{"compound": "Si19.8Sc19O47.8N13.5 glass", "method": "ML-r²SCAN", "remark": "a learned potential made the glass", "energy of formation [eV atom⁻¹]": -2.8}
{"compound": "amorphous Si50Al37Y13 oxynitride with 40% N", "method": "ML-r²SCAN", "remark": "a learned potential made the glass", "energy of formation [eV atom⁻¹]": -2.3}
{"compound": "Si21.1Y6.4La5.4Sc2.9O64.2 glass", "method": "ML-r²SCAN", "remark": "a learned potential made the glass", "energy of formation [eV atom⁻¹]": -3.3}
{"compound": "amorphous Sb63Sr37 oxynitride with 28% N", "method": "ML-r²SCAN", "remark": "a learned potential made the glass", "energy of formation [eV atom⁻¹]": -1.7}
{"compound": "melt-quenched amorphous GeO2–MgO–TiO2 (78 mol% GeO2, 15 mol% MgO, 7 mol% TiO2)", "method": "ML-r²SCAN", "remark": "a learned potential made the glass", "energy of formation [eV atom⁻¹]": -2.3}
{"compound": "aluminum-germanium-arsenic-tellurium-sulfur glass (17 at.% Al, 15 at.% Ge, 29 at.% As, 30 at.% Te and 9 at.% S)", "method": "ML-r2SCAN+D3", "remark": "a learned potential made the glass", "energy of formation [eV atom⁻¹]": -0.2}
{"compound": "amorphous As18Sb9Se47S26", "method": "ML-r2SCAN+D3", "remark": "a learned potential made the glass", "energy of formation [eV atom⁻¹]": 0.0}
{"compound": "germanium-arsenic-selenium-sulfur glass (22 at.% Ge, 23 at.% As, 9 at.% Se and 46 at.% S)", "method": "ML-r2SCAN+D3", "remark": "a learned potential made the glass", "energy of formation [eV atom⁻¹]": -0.1}